A fitted model's guesses for possibly hypothetical materials (not calculations)

Task: estimate the ML-HSEsol result for In8Cu7GeTe16 (I-4).
Answer: estimated band gap 0.00 eV

Q: What does ML-r2SCAN+rVV10 give for antifluorite Ir2P(100)/hexagonal WS2(0001) (remark: this method failed a lab check)?
A: The work of separation is 1.70 J/m².

Task: estimate the ML-DFT (r2SCAN) result for Ru4Mo2GaZr2Hf9 (Amm2).
Answer: shear modulus 67 GPa

Q: What does ML-r2SCAN, quasi-harmonic to first order give for TaBa2N3 (C2/c)?
A: The mean linear thermal expansion at 300 K by r2SCAN is 10.3 10⁻⁶/K.

Q: What does ML-hybrid DFT (HSE06) give for Y20Te25Se3S2 (C2/m)?
A: The estimated band gap is 1.05 eV.

Task: estimate the ML-r2SCAN+rVV10 with HSE06 band edges result for Pm-3m HfRu(110) on Fm-3m KF(100), fit 2 (remark: this method failed a lab check).
Answer: electron barrier 1.40 eV

Q: What does ML-r2SCAN+D3 give for a-Si34Se29Te37 (remark: a learned potential made the glass)?
A: The formation energy is -0.15 eV/atom.

Task: estimate the ML-DFT (r2SCAN) result for InCoSrP (P4/nmm).
Answer: estimated band gap 0.00 eV

Q: What does ML-r2SCAN+rVV10 with HSE06 band edges give for the Va_Se defect in Ga2Zn3Se6 (C2) (Δμ at the growth limit of lowest defect ΔH_f) (remark: further charges may be stable)?
A: The formation energy with Fermi level in mid gap is 1.92 eV.

Task: estimate the ML-DFT-PBEsol result for a BeAl2SrN3(210) slab (P4/mmm).
Answer: work function 2.58 eV

Q: What does ML-DFT (r2SCAN) give for a W3V/HfO2 gate stack (remark: a learned potential made the glass; this method failed a lab check)?
A: The effective work function is 3.83 eV.

Task: estimate the ML-r2SCAN+rVV10 with HSE06 band edges result for Pnnm RuP2(101) on Fdd2 Sr3P4(100), fit 2.
Answer: valence offset (film less substrate) 0.07 eV

Task: estimate the ML-DFT (r2SCAN) result for the (106) surface of Ti8PdZn3 (P4/mmm).
Answer: work function 4.21 eV

Task: estimate the ML-hybrid DFT (HSE06) result for In2ZnF6 (P-1).
Answer: electronic permittivity 2.94

Q: What does ML-hybrid DFT (HSE06) give for Si12H10LiN6O2 (C2/c)?
A: The estimated band gap is 3.10 eV.

Q: What does ML-r2SCAN+rVV10 give for amorphous 40GeO2-30.8ZrO2-26.7SnO2-2.6Al2O3 (mol%) (remark: a learned potential made the glass)?
A: The Young's modulus is 102 GPa.